Machine-learning estimates, not calculations

ML-r2SCAN+rVV10 predicts that cubic V3Ge(100) on L10 NbIr(101) has an interfacial work of separation of 4.49 J m-2.

ML-r2SCAN+rVV10 gives perovskite LaLuO3(001) on orthorhombic Pb2OClF(010) an interfacial work of separation of 0.72 J m-2.

ML-r2SCAN+rVV10 predicts that Cmmm Nb5B6(010) on Pmc21 ScAlN2(010) [wurtzite (10-10)] (remark: this method failed a lab check: work of separation) has an interfacial work of separation of 2.59 J m-2.

ML-r2SCAN+rVV10 gives a La(111) coating on rhombohedral perovskite-type LaAlO3(10−14) (remark: this method failed a lab check: a work of adhesion's change between two substrates) an interfacial work of separation of 1.96 J m-2.

ML-r2SCAN+rVV10 gives tetragonal AgAuF4(100) on columbite CaNb2O6(100) an interfacial work of separation of 0.85 J m-2.

ML-r2SCAN+rVV10 gives Im-3m Nb(110) on P3121 BeF2(10-10) (remark: this method failed a lab check: work of separation) an interfacial work of separation of 0.95 J m-2.

ML-r2SCAN+rVV10 gives wolframite InNbO4(110) on orthorhombic GdAlO3(100) an interfacial work of separation of 1.95 J m-2.

ML-r2SCAN+rVV10 predicts that a Cd(0001) coating on rock salt-type KBr(110) (remark: this method failed a lab check: a work of adhesion's change between two substrates) has an interfacial work of separation of 0.32 J m-2.

ML-r2SCAN+rVV10 gives cubic HfB12(100) on monoclinic Pd7Se2(10-1) an interfacial work of separation of 3.68 J m-2.

ML-r2SCAN+rVV10 gives rhombohedral Sb(01-15) on β-Mo2N(001) an interfacial work of separation of 1.89 J m-2.

ML-r2SCAN+rVV10 predicts that Fm-3m Th(111) on I4/mmm Cs2HgO2(110) (remark: this method failed a lab check: work of separation) has an interfacial work of separation of 3 J m-2.

ML-r2SCAN+rVV10 predicts that orthorhombic Nb5B6(010) on body-centered tetragonal In(001) has an interfacial work of separation of 3.34 J m-2.

ML-r2SCAN+rVV10 predicts that NiAs-type RhTe(10-10) on tetragonal TaO2(101) has an interfacial work of separation of 0.72 J m-2.

ML-r2SCAN+rVV10 gives L12 ScRh3(100) on orthorhombic CoB(210) an interfacial work of separation of 4.61 J m-2.

ML-r2SCAN+rVV10 gives rhombohedral TlBiS2(0001) on orthorhombic BaI2(101) an interfacial work of separation of 0.25 J m-2.

ML-r2SCAN+rVV10 predicts that orthorhombic Mo2C(101) on orthorhombic Ag3Sn(001) has an interfacial work of separation of 2.62 J m-2.

ML-r2SCAN+rVV10 predicts that P63/mmc Mg(0001) on Fm-3m NiSi2(110) has an interfacial work of separation of 1.65 J m-2.

ML-r2SCAN+rVV10 predicts that Pm-3m NdCd(110) on I4/mmm WSi2(110) has an interfacial work of separation of 2.78 J m-2.

ML-r2SCAN+rVV10 gives scheelite CaWO4(001) on cubic ZnS(100) an interfacial work of separation of 0.86 J m-2.

ML-r2SCAN+rVV10 gives tetragonal MgF2(100) on rhombohedral RbLuO2(0001) an interfacial work of separation of 0.21 J m-2.

ML-r2SCAN+rVV10 gives tetragonal CdZnTe2(100) [zincblende (110)] on rhombohedral RbSmO2(10-14) an interfacial work of separation of 0.46 J m-2.

ML-r2SCAN+rVV10 predicts that a Ru(0001) coating on TaN-terminated ε-Fe2N-type Ta2N(−12−11) (remark: this method has passed no lab check, and failed one on pairs that react) has an interfacial work of separation of 5.04 J m-2.

ML-r2SCAN+rVV10 gives Fm-3m ScSe(100) on Ibam V6Si5(010) an interfacial work of separation of 1.99 J m-2.

ML-r2SCAN+rVV10 predicts that hexagonal Pt2Ge(10-10) on fcc Al(110) has an interfacial work of separation of 3.51 J m-2.

ML-r2SCAN+rVV10 predicts that Fm-3m TbTe(100) on Fm-3m Rh(111) has an interfacial work of separation of 2.74 J m-2.

ML-r2SCAN+rVV10 gives orthorhombic YGe3(010) on tetragonal Ir3Si(110) an interfacial work of separation of 5.03 J m-2.

ML-r2SCAN+rVV10 predicts that Fm-3m Rh(100) on Pm-3m Fe4N(100) has an interfacial work of separation of 6.61 J m-2.

ML-r2SCAN+rVV10 gives cubic Ca(110) on TaN(10-11) (P-6m2) an interfacial work of separation of 2.02 J m-2.

ML-r2SCAN+rVV10 predicts that Ir(111) on YAlO3(010) (orthorhombic perovskite structure) (remark: this method failed a lab check: a work of adhesion's change between two substrates) has an interfacial work of separation of 2.21 J m-2.

ML-r2SCAN+rVV10 gives a Ni(001) coating on matlockite-type LaOBr(001) (remark: this method failed a lab check: a work of adhesion's change between two substrates) an interfacial work of separation of 0.66 J m-2.

ML-r2SCAN+rVV10 predicts that rhombohedral Ba3As2O8(0001) on β-K2SO4(100) has an interfacial work of separation of 0.73 J m-2.

ML-r2SCAN+rVV10 gives P4/mmm Ba2Nb5O9(001) on P4/mmm MnPd(101) an interfacial work of separation of 1.6 J m-2.